{"formula": "Sr3CaZn3Te2O12", "sg": "P1", "case": "at 300 K", "xc": "ML-r²SCAN", "lattice contribution to thermal conductivity in the isotopically pure limit [W/m-K]": 1.50}
{"formula": "ScFeCaO₄", "sg": "Cm", "case": "300 K", "xc": "ML-r2SCAN+U", "lattice contribution to thermal conductivity in the isotopically pure limit [W/m-K]": 6.7}
{"formula": "AlAu₂BS₄", "sg": "I4̄", "case": "300 K", "xc": "ML-r2SCAN+rVV10", "lattice contribution to thermal conductivity in the isotopically pure limit [W/m-K]": 0.65}
{"formula": "TaAg₃Pb₂O₆", "sg": "R3", "case": "300 K", "xc": "ML-r²SCAN", "lattice contribution to thermal conductivity in the isotopically pure limit [W/m-K]": 0.92}
{"formula": "SnTi₃Cs₆N₆O₂", "sg": "Cm", "xc": "ML-r²SCAN", "κL (avg., isotopically pure, 300 K, r2SCAN-BTE) [W/m-K]": 1.49}
{"formula": "Be₉Ba₃Si₄P₁₂", "sg": "P2₁/m", "xc": "ML-r²SCAN", "κL (avg., isotopically pure, 300 K, r2SCAN-BTE) [W/m-K]": 5.4}
{"formula": "hafnium tetrachloride", "sg": "Fdd2", "case": "300 K", "xc": "ML-r²SCAN", "lattice contribution to thermal conductivity in the isotopically pure limit [W/m-K]": 0.70}
{"formula": "Fe₂KRbS₄", "sg": "C2", "case": "300 K", "xc": "ML-r2SCAN+rVV10", "lattice contribution to thermal conductivity in the isotopically pure limit [W/m-K]": 0.91}
{"formula": "TaInSr₂O₆", "sg": "P2₁/c", "case": "300 K", "xc": "ML-r²SCAN", "lattice contribution to thermal conductivity in the isotopically pure limit [W/m-K]": 4.1}
{"formula": "KTlLi2Ge2Se6", "sg": "P4cc", "case": "temperature: 300", "xc": "ML-r²SCAN", "κL (avg., isotopically pure, 300 K, r2SCAN-BTE) [W/m-K]": 0.34}
{"formula": "Sr2CoTiO6", "sg": "Fm-3m", "case": "at 300 K", "xc": "ML-r2SCAN+U", "lattice contribution to thermal conductivity in the isotopically pure limit [W/m-K]": 9.0}
{"formula": "BaMnSe2", "sg": "P21/c", "case": "temperature: 300", "xc": "ML-r²SCAN", "κL (avg., isotopically pure, 300 K, r2SCAN-BTE) [W/m-K]": 1.23}
{"formula": "niobium oxynitride", "sg": "I4₁md", "case": "300 K", "xc": "ML-r²SCAN", "lattice contribution to thermal conductivity in the isotopically pure limit [W/m-K]": 11.3}
{"formula": "Al₇ScAs₈", "sg": "F4̄3m", "xc": "ML-r²SCAN", "κL (avg., isotopically pure, 300 K, r2SCAN-BTE) [W/m-K]": 35}
{"formula": "Sr₄Se₃S", "sg": "R3̄m", "case": "300 K", "xc": "ML-r2SCAN+rVV10", "lattice contribution to thermal conductivity in the isotopically pure limit [W/m-K]": 9.2}
{"formula": "GeInS3", "sg": "R-3", "case": "at 300 K", "xc": "ML-r2SCAN+U", "lattice contribution to thermal conductivity in the isotopically pure limit [W/m-K]": 4.9}
{"formula": "Zn2GeO4", "sg": "R-3", "case": "temperature: 300", "xc": "ML-r²SCAN", "κL (avg., isotopically pure, 300 K, r2SCAN-BTE) [W/m-K]": 5.0}
{"formula": "CdMg₃O₄", "sg": "R3m", "case": "temperature: 300", "xc": "ML-r2SCAN+rVV10", "κL (avg., isotopically pure, 300 K, r2SCAN-BTE) [W/m-K]": 27.4}
{"formula": "Ba₃Te₂Se", "sg": "R3", "xc": "ML-r2SCAN+rVV10", "κL (avg., isotopically pure, 300 K, r2SCAN-BTE) [W/m-K]": 2.79}
{"formula": "FeSTeO₆", "sg": "P4₂nm", "case": "300 K", "xc": "ML-r2SCAN+U", "lattice contribution to thermal conductivity in the isotopically pure limit [W/m-K]": 3.4}
{"formula": "Sr₄Ba₄TeSeS₆", "sg": "Fdd2", "case": "300 K", "xc": "ML-r2SCAN+rVV10", "lattice contribution to thermal conductivity in the isotopically pure limit [W/m-K]": 3.04}
{"formula": "MgCuKS₂", "sg": "P2/c", "case": "temperature: 300", "xc": "ML-r2SCAN+rVV10", "κL (avg., isotopically pure, 300 K, r2SCAN-BTE) [W/m-K]": 1.50}
{"formula": "Mo₃K₂Se₁₈", "sg": "P2₁", "case": "300 K", "xc": "ML-r2SCAN+rVV10", "lattice contribution to thermal conductivity in the isotopically pure limit [W/m-K]": 0.46}
{"formula": "Zn₃CaS₄", "sg": "Pna2₁", "xc": "ML-r2SCAN+rVV10", "κL (avg., isotopically pure, 300 K, r2SCAN-BTE) [W/m-K]": 3.7}